Surrogate-model predictions

formula, functional, remark, work of separation [J/m2]
I4/m Nb5Te4(110) on F-43m BN(100), ML-estimated r²SCAN+rVV10, this method failed a lab check: work of separation, 1.25
Co2Si (100) on a PtTe2 (0001) substrate, ML-estimated r²SCAN+rVV10, -, 2.23
I213 Hg3S2Cl2(100) on R-3m RbLaSe2(10-14), ML-estimated r²SCAN+rVV10, -, 0.86
Ag (111) on a VH2 (110) substrate, ML-estimated r²SCAN+rVV10, -, 1.83
Mo2C (111) on an AuZn (100) substrate, ML-estimated r²SCAN+rVV10, -, 3.46
Ni2Si (001) on a Pd4S (100) substrate, ML-estimated r²SCAN+rVV10, -, 4.22
W5Si3 (101) on a Ta5Si3 (101) substrate, ML-estimated r²SCAN+rVV10, -, 5.44
hexagonal NbN (10-10) on an AlB2-type YSi2 (10-11) substrate, ML-estimated r²SCAN+rVV10, -, 1.8
LiPb (01-12) on a TiSi (001) substrate, ML-estimated r²SCAN+rVV10, -, 1.36
Ba2Bi2O5 (100) on a BaTiF6 (11-20) substrate, ML-estimated r²SCAN+rVV10, -, 0.29
V8N (110) on an InGaO3 (11-20) substrate, ML-estimated r²SCAN+rVV10, this method failed a lab check: work of separation, 3.34
SrO (100) on a MgSiN2 (010) substrate, ML-estimated r²SCAN+rVV10, -, 2.08
SrCl2 (110) on a Cu2HgSiTe4 (110) substrate, ML-estimated r²SCAN+rVV10, -, 0.38
NdPdBi (110) on a KErTe2 (10-14) substrate, ML-estimated r²SCAN+rVV10, -, 0.83
Fm-3m Co2MnGa(110) on I4/mmm Cs2HgO2(110), ML-estimated r²SCAN+rVV10, this method failed a lab check: work of separation, 1.35
rhombohedral Al2O3 (01-12) on a LiZnN (110) substrate, ML-estimated r²SCAN+rVV10, -, 1.89
FeSn (10-10) on a Nb3B2 (111) substrate, ML-estimated r²SCAN+rVV10, -, 3.77
P4132 Ta3Al2C(110) on R-3c GaF3(10-14), ML-estimated r²SCAN+rVV10, this method failed a lab check: work of separation, 2.26
Ti5Si3 (10-10) on a ZrGe (001) substrate, ML-estimated r²SCAN+rVV10, -, 3.12
Pt (001)/TiN (110), ML-estimated r²SCAN+rVV10, "this method has passed no lab check, and failed one on pairs that react", 3.82
CuAl (001) on a SnSe (100) (Pnma) substrate, ML-estimated r²SCAN+rVV10, this method failed a lab check: work of separation, 1.13
VRh3 (111) on a Sr2TiO4 (001) substrate, ML-estimated r²SCAN+rVV10, this method failed a lab check: work of separation, 1.46
ErMg (111) on a Na3Sb (0001) substrate, ML-estimated r²SCAN+rVV10, this method failed a lab check: work of separation, 1.13
LaInO3 (100) on a SrZnO2 (001) substrate, ML-estimated r²SCAN+rVV10, -, 1.99
P21/c LaTaO4(100) on Pbcm TlF(100), ML-estimated r²SCAN+rVV10, -, 0.41
P-6m2 WN(10-12) on I4/mmm In(101), ML-estimated r²SCAN+rVV10, -, 2.85
WC (10-11) on an AlB2 (10-12) substrate, ML-estimated r²SCAN+rVV10, -, 3.87
CuAu3 (110) on a tetragonal MoO2 (100) substrate, ML-estimated r²SCAN+rVV10, -, 1.11
Mo5Si3 (100) on a Nb5Si3 (100) substrate, ML-estimated r²SCAN+rVV10, -, 5.96
Pd5B2 (100) on a Nb (110) substrate, ML-estimated r²SCAN+rVV10, -, 3.98
trigonal La2O3 (0001) on an OsSi (100) substrate, ML-estimated r²SCAN+rVV10, -, 1.95
I-42d ZnSiAs2(110) on R-3m NaInSe2(10-14), ML-estimated r²SCAN+rVV10, -, 0.53